# ML estimates for known or invented materials

Q: What does ML-r2SCAN+rVV10 shifted to the HSE06 gap give for C26H26O2 (P-1, triclinic)?
A: The 589 nm absorption coefficient due to k-conserving transitions is 0.0 per μm.

Q: What does ML-r2SCAN+rVV10 shifted to the HSE06 gap give for Mg2HfS4 (Pnma)?
A: The 589 nm absorption coefficient due to k-conserving transitions is 0.0 per μm.

Q: What does ML-r2SCAN+U shifted to the HSE06 gap give for CrTaNbO6 (P42nm)?
A: The 589 nm absorption coefficient due to k-conserving transitions is 9.5 per μm.

Q: What does ML-r2SCAN+U shifted to the HSE06 gap give for FeMnO5Pd (Cm, monoclinic)?
A: The 589 nm absorption coefficient due to k-conserving transitions is 3.3 per μm.

Q: What does ML-r2SCAN+rVV10 shifted to the HSE06 gap give for GaLiPo2 (I-42d, tetragonal)?
A: The 589 nm absorption coefficient due to k-conserving transitions is 11.7 per μm.

Q: What does ML-r2SCAN+rVV10 shifted to the HSE06 gap give for Cu4O12SiZr3 (Pmm2, orthorhombic)?
A: The 589 nm absorption coefficient due to k-conserving transitions is 0.0 per μm.

Q: What does ML-r2SCAN shifted to the HSE06 gap+SOC give for BaCd6Mg3S10 (Ima2, orthorhombic)?
A: The 589 nm absorption coefficient due to k-conserving transitions is 0.0 per μm.

Q: What does ML-r2SCAN+rVV10 shifted to the HSE06 gap give for Cl6InKPb (P-31c, trigonal)?
A: The 589 nm absorption coefficient due to k-conserving transitions is 0.0 per μm.

Task: estimate the ML-r2SCAN+U+rVV10 shifted to the HSE06 gap result for KH2ZrBr6 (P-1).
Answer: 589 nm absorption coefficient due to k-conserving transitions 0.0 per μm

Q: What does ML-r2SCAN+rVV10 shifted to the HSE06 gap give for GaC4N2H4I3 (P-1, triclinic)?
A: The 589 nm absorption coefficient due to k-conserving transitions is 0.0 per μm.

Task: estimate the ML-r2SCAN+rVV10 shifted to the HSE06 gap result for Cs2CaInBr4 (P2/m).
Answer: 589 nm absorption coefficient due to k-conserving transitions 0.0 per μm

Q: What does ML-r2SCAN+rVV10 shifted to the HSE06 gap give for HO3Ta (P2_1/c, monoclinic)?
A: The 589 nm absorption coefficient due to k-conserving transitions is 0.0 per μm.